Machine-learning estimates, not calculations

Within ML-predicted r²SCAN+rVV10, Fm-3m Cu(110) on I4/mmm TiGa3(101) is found to have a W_sep of 3.23 J/m^2.

Within ML-predicted r²SCAN+rVV10, Ca(111) on Ti-ended Ti2SC(0001) (211 MAX structure) (remark: this method has passed no lab check, and failed one on pairs that react) is found to have a W_sep of 2.06 J/m^2.